# ML estimates for materials that may not exist (not calculations)

At the ML-r²SCAN level, Sc5Si3 on Si(110), with segregated Zr shows an interfacial energy σ of 0.22 J/m^2. According to ML-r²SCAN, GdSi2 on GaN(000-1) has an interfacial energy σ of 0.23 J/m^2.